Surrogate-model predictions

Q: What does ML-HSE06 give for B on Hf's site next to N on O's site in monoclinic HfO2?
A: The fixed-charge binding energy (q = -2) is 0.13 eV.

Task: estimate the ML-estimated HSE06 result for a complex of oxygen at a carbon site and tellurium substituting for silicon in 4H-SiC.
Answer: binding energy for E_F pinned at the conduction band's bottom 2.26 eV

Q: What does surrogate HSE06 give for S substituting for O immediately neighbouring the F_i defect in rhombohedral LaAlO3?
A: The binding energy for S_O(0) + F_i(-1) → S_O–F_i(-1) is 0.4 eV.

Task: estimate the ML-HSE06 result for the Cl_O-Ge_Be pair in alpha-BeO.
Answer: complex binding energy for total charge -3 2.08 eV

Q: What does ML-predicted HSE06 give for a nearest-neighbor pair of La at a Zr site and Be on the Zr site in monoclinic ZrO2 [P21/c]?
A: The complex binding energy, Be_Zr(+1) + La_Zr(-1) → Be_Zr–La_Zr(0) is 1.74 eV.

Task: estimate the surrogate HSE06 result for a complex of substitutional Fe on the B sublattice and Mg substituting for B in BN [F-43m].
Answer: charge-neutral pair binding energy 1.37 eV

Q: What does ML-predicted HSE06 give for the C-on-Si substitution next to P at a site normally held by Si in diamond cubic Si [Fd-3m]?
A: The fixed-charge binding energy for C_Si(0) + P_Si(+1) → C_Si–P_Si(+1) is -0.57 eV.

Task: estimate the surrogate HSE06 result for B on Si's site next to Re on Si's site in β-Si3N4 [P63/m].
Answer: complex binding energy for total charge +1 1.39 eV

Task: estimate the ML-estimated HSE06 result for the Mn_i-Na_i complex in zinc-blende InP [F-43m].
Answer: binding energy when E_F lies at the conduction band's bottom 0.15 eV

Task: estimate the estimated HSE06 result for substitutional P on the O site immediately neighbouring one N atom in place of a host O atom in β-Ga2O3.
Answer: binding energy (positive if they attract) (between neutral defects) 1.87 eV

Task: estimate the surrogate HSE06 result for Zr at a site normally held by Cd paired with a single Cd vacancy at nearest-neighbour distance in zinc-blende CdTe [F-43m].
Answer: binding energy (positive if they attract) (Fermi level at the conduction band's bottom) 1.04 eV

Task: estimate the ML-HSE06 result for a nearest-neighbor pair of interstitial K and Ge in place of one Zn atom in wurtzite ZnO.
Answer: charge-conserving binding energy for Ge_Zn(0) + K_i(+1) → Ge_Zn–K_i(+1) 0.18 eV

Task: estimate the ML-estimated HSE06 result for a Ba_Ga substitution paired with Sc substituting for Ga in wurtzite GaN.
Answer: binding energy when E_F lies at mid-gap 0.08 eV

Task: estimate the surrogate HSE06 result for interstitial Be beside Al replacing a Si atom in α-quartz SiO2.
Answer: equilibrium binding energy at mid-gap 2.89 eV

Q: What does ML-predicted HSE06 give for substitutional Se on the O sublattice next to a Ti atom occupying an In site in bixbyite In2O3 [Ia-3]?
A: The fixed-charge binding energy for Se_O(+2) + Ti_In(+1) → Se_O–Ti_In(+3) is -0.29 eV.

Q: What does estimated HSE06 give for a single C atom replacing Si and one Cl atom in place of a host O atom side by side in sinoite (Si2N2O)?
A: The reaction energy gain for C_Si(0) + Cl_O(+1) → C_Si–Cl_O(+1) is 1.4 eV.

Q: What does ML-predicted HSE06 give for the Na_i-Ni_i complex in rutile SnO2?
A: The association energy for Na_i(+1) + Ni_i(0) → Na_i–Ni_i(+1) is 0.2 eV.

Q: What does surrogate HSE06 give for a nearest-neighbor pair of a strontium atom occupying a hafnium site and boron at a hafnium site in HfZrO4 [Pc] (an ordered alloy)?
A: The E_B (neutral) is 1.8 eV.

Task: estimate the ML-HSE06 result for As substituting for La directly beside Ga substituting for O in hexagonal La2O3.
Answer: binding energy of the +7 complex 0.26 eV

Task: estimate the ML-HSE06 result for the first-neighbour pair formed by Ca at a site normally held by Al and Sc on the Al sublattice in wurtzite AlN [P63mc].
Answer: charge-neutral pair binding energy 0.01 eV

Q: What does ML-HSE06 give for C on O's site next to a vacancy of O in anatase TiO2?
A: The reaction energy gain for C_O(+6) + v_O(+2) → C_O–v_O(+8) is -0.73 eV.

Q: What does ML-HSE06 give for La in place of one Zr atom next to W at a Zr site in zircon, ZrSiO4?
A: The binding energy (positive if they attract) (La_Zr(-1) + W_Zr(0) → La_Zr–W_Zr(-1)) is 0.12 eV.

Q: What does ML-HSE06 give for interstitial C next to interstitial Ni in tetragonal SrTiO3 [I4/mcm]?
A: The fixed-charge binding energy for C_i(+4) + Ni_i(+1) → C_i–Ni_i(+5) is -0.03 eV.

Q: What does ML-estimated HSE06 give for the Lu_Ga-Si_Ga complex in zinc-blende GaSb?
A: The neutral complex dissociation energy is 0.06 eV.

Task: estimate the estimated HSE06 result for Ga substituting for Si next to Ga on the Hf sublattice in HfSiO4 [I41/amd].
Answer: reaction energy gain for Ga_Hf(-1) + Ga_Si(0) → Ga_Hf–Ga_Si(-1) 0.59 eV

Task: estimate the ML-estimated HSE06 result for a complex of Al occupying one Ce site and an extra C atom between lattice sites at nearest-neighbour separation in ceria (CeO2) [Fm-3m].
Answer: complex binding energy, Al_Ce(-1) + C_i(+2) → Al_Ce–C_i(+1) 2.37 eV

Task: estimate the ML-estimated HSE06 result for the Na_Ga substitutional defect and an extra O atom between lattice sites side by side in crystalline InGaZnO4, with Ga and Zn ordered in rows.
Answer: binding energy of the pair in charge state +2 1.26 eV

Q: What does surrogate HSE06 give for the first-neighbour pair formed by a single Ni interstitial and an interstitial C atom in C [Fd-3m]?
A: The complex binding energy for total charge -1 is 3.53 eV.

Task: estimate the ML-predicted HSE06 result for the 1NN complex of Be at a site normally held by Al with one Mo atom in place of a host Al atom in α-Al2O3.
Answer: reaction energy gain for Be_Al(-1) + Mo_Al(-1) → Be_Al–Mo_Al(-2) -0.21 eV

Task: estimate the estimated HSE06 result for In on Ga's site next to Nb on Ga's site in ZB GaAs.
Answer: binding energy in the neutral charge state 0.06 eV

Task: estimate the ML-predicted HSE06 result for the 1NN complex of a vacancy on the Te sublattice with the Mg-on-Zn substitution in zinc-blende ZnTe.
Answer: binding energy (positive if they attract) (Fermi level at mid-gap) 0.35 eV

Q: What does ML-HSE06 give for a vacancy of As next to interstitial Cl in zinc-blende AlAs [F-43m]?
A: The neutral-state association energy is 2.55 eV.